# Neural-network predictions for possibly hypothetical materials (not calculations)

crystal, space group, theory, zero-point vibrational energy (ZPVE) [meV per atom]
Rb2O(VO4), P-1, ML-r2SCAN, 59.9
CaCu2, Imma, ML-r2SCAN, 26.4
Nb5Ge4, Pnma, ML-r2SCAN, 33.6
Mo3Te2O15, Cc, ML-r2SCAN, 76